Estimated by a model fitted to DFT

formula	symmetry	case	theory	remark	result
bixbyite indium sesquioxide	-	indium-site carbon adjacent to oxygen-site carbon	estimated HSE06 hybrid DFT	-	binding energy (positive if they attract) (Fermi level at the host's own trapped hole's level) 0.41 eV
c-boron nitride	-	boron-site beryllium adjacent to interstitial cobalt	ML-predicted HSE06 hybrid DFT	-	binding energy (positive if they attract) (between neutral defects) 6.05 eV
Nb	Im-3m	La migration by the vacancy mechanism, bcc, on Nb's site, paired with a vacancy of Nb	ML-r2SCAN meta-GGA	-	migration barrier 1.31 eV
magnesia	Fm-3m, No. 225	interstitial cobalt diffusion, rock-salt, +2 charge state	estimated r2SCAN meta-GGA	-	migration barrier 0.56 eV
cuprite dicopper oxide	-	oxygen vacancy adjacent to interstitial iron	estimated HSE06 hybrid DFT	-	binding energy (positive if they attract) (between neutral defects) 0.42 eV
α-quartz GeO2	P3121	W on Ge's site next to interstitial O	surrogate HSE06 hybrid DFT	shallow levels aren't counted	transition level above valence band (0/-1) 4.59 eV
baddeleyite-type hafnium dioxide	-	hafnium-site aluminum adjacent to hafnium-site cadmium	ML-estimated HSE06 hybrid DFT	-	binding energy (positive if they attract) (between neutral defects) 1.25 eV
zinc-blende GaAs	F-43m	Ga on As's site next to interstitial Cl	ML-HSE06 hybrid DFT	-	binding energy (positive if they attract) (Fermi level at the conduction band's bottom) 0.23 eV
4H-SiC	P63mc	Al on Si's site next to interstitial Be	ML-HSE06 hybrid DFT	-	binding energy (positive if they attract) (Al_Si(-1) + Be_i(0) → Al_Si–Be_i(-1)) 0.19 eV
diamond cubic Si	Fd-3m	Pd on Si's site next to Zn on Si's site	surrogate HSE06 hybrid DFT	shallow levels aren't counted	transition level above valence band (0/-1) 0.93 eV
beta-gallia	C2/m, No. 12	gallium-site tin adjacent to interstitial copper	ML-HSE06 hybrid DFT	-	binding energy (positive if they attract) (Sn_Ga(+1) + Cu_i(+2) → Sn_Ga–Cu_i(+3)) -0.85 eV
bromellite (beryllia)	-	beryllium-site lithium adjacent to interstitial chlorine	surrogate HSE06 hybrid DFT	shallow levels aren't counted	transition level above valence band (+2/+1) 0.18 eV
B4 zinc(II) oxide	-	zinc-site copper adjacent to oxygen-site silicon	estimated HSE06 hybrid DFT	-	binding energy (positive if they attract) (Cu_Zn(+1) + Si_O(+2) → Cu_Zn–Si_O(+3)) 1.6 eV
hexagonal gallium(III) nitride	-	gallium-site molybdenum adjacent to a nitrogen vacancy	estimated HSE06 hybrid DFT	shallow levels aren't counted	transition level above valence band (+1/0) 2.21 eV
rutile stannic oxide	-	tin-site barium adjacent to interstitial hydrogen	surrogate HSE06 hybrid DFT	-	binding energy (positive if they attract) (Fermi level at the valence band's top) 0.29 eV
2H-tungsten diselenide	P6₃/mmc, No. 194	tungsten-site cadmium adjacent to interstitial sodium	estimated HSE06 hybrid DFT	shallow levels aren't counted	transition level above valence band (+1/0) 0.05 eV